Estimated by a model fitted to DFT

formula; method; remark; work of separation [J/m²]
Pm-3n V3Si(110) on Pn-3m Ag2O(110); surrogate r²SCAN+rVV10; this method failed a lab check: work of separation; 5.02